Neural-network predictions for known or invented materials (not simulated directly):

Calculations on Ag3Sb/3C-SiC(110) with ML-r²SCAN with HSE06 band edges (remark: this method failed a lab check) yield a ΦBn of 0.60 eV.